Surrogate-model predictions

When P63/mmc Ti(10-11) on R-3m LiCoO2(10-14) is calculated with ML-predicted r2SCAN+rVV10 (remark: this method failed a lab check: work of separation), the work of separation is 4.4 J/m². We ran ML-predicted r2SCAN+rVV10 on HfSi2(001) covered by Mo3B2(110) and found that its work of separation is 4.4 J/m². When I41/amd Sn(100) on I4/mmm In(110) is calculated with ML-predicted r2SCAN+rVV10, the work of separation is 0.9 J/m². We ran ML-predicted r2SCAN+rVV10 on MgV2O6(001) covered by SiGe(110) and found that its work of separation is 0.9 J/m². We ran ML-predicted r2SCAN+rVV10 on Hf3Ge2(100) covered by Zr5Te4(100) and found that its work of separation is 1.4 J/m². We ran ML-predicted r2SCAN+rVV10 on Sr3SiO(100) covered by perovskite CaSnO3(001) and found that its work of separation is 1.6 J/m². When P-6m2 MoC(10-10) on F-43m ZnTe(111)B is calculated with ML-predicted r2SCAN+rVV10 (remark: this method failed a lab check: work of separation), the work of separation is 0.8 J/m². We ran ML-predicted r2SCAN+rVV10 on YH2(111) covered by Nb3Ge(111) and found that its work of separation is 2.4 J/m². When Li(110) deposited on rutile-type MgF2(101) is calculated with ML-predicted r2SCAN+rVV10 (remark: this method failed a lab check: a work of adhesion's change between two substrates), the work of separation is 0.7 J/m². When GaAs(110) covered by monoclinic MoO2(100) is calculated with ML-predicted r2SCAN+rVV10 (remark: this method failed a lab check: work of separation), the work of separation is 0.6 J/m². When Pnma LaAsTe(001) on I41/amd TaBO4(110) is calculated with ML-predicted r2SCAN+rVV10, the work of separation is 1.1 J/m². We ran ML-predicted r2SCAN+rVV10 on Mo3Ga(100) covered by MoC(11-20) and found that its work of separation is 5.5 J/m². We ran ML-predicted r2SCAN+rVV10 on Li2Te(110) covered by Nd(0001) (remark: this method failed a lab check: work of separation) and found that its work of separation is 0.8 J/m². When SrNbO3(010) covered by ZrRh3(100) is calculated with ML-predicted r2SCAN+rVV10, the work of separation is 3.2 J/m². When AlP(111)A covered by YAg(111) is calculated with ML-predicted r2SCAN+rVV10 (remark: this method failed a lab check: work of separation), the work of separation is 2.2 J/m². When HfIr3(111) covered by NbIr(100) is calculated with ML-predicted r2SCAN+rVV10, the work of separation is 5 J/m². When P-3m1 HfTe2(0001) on Pnma Nb2C(100) is calculated with ML-predicted r2SCAN+rVV10, the work of separation is 1.7 J/m². We ran ML-predicted r2SCAN+rVV10 on SnSb2Te4(0001) covered by HfSi2(010) (remark: this method failed a lab check: work of separation) and found that its work of separation is 1.4 J/m². When Ti2AlN(0001) covered by Ta2N(0001) is calculated with ML-predicted r2SCAN+rVV10, the work of separation is 6.8 J/m². When cubic C(111) covered by V(100) is calculated with ML-predicted r2SCAN+rVV10 (remark: this method failed a lab check: work of separation), the work of separation is 5.9 J/m². When P63/mmc La(0001) on R-3m RbNdSe2(0001) is calculated with ML-predicted r2SCAN+rVV10 (remark: this method failed a lab check: work of separation), the work of separation is 0.3 J/m². When ZrSiO4(110) covered by Cu2HgSiTe4(001) is calculated with ML-predicted r2SCAN+rVV10, the work of separation is 0.4 J/m². When BiOBr(001) covered by WC(10-11) is calculated with ML-predicted r2SCAN+rVV10 (remark: this method failed a lab check: work of separation), the work of separation is 0.9 J/m². We ran ML-predicted r2SCAN+rVV10 on I41/amd CaCrO4(110) on Pna21 ZnGeN2(100) and found that its work of separation is 0.9 J/m².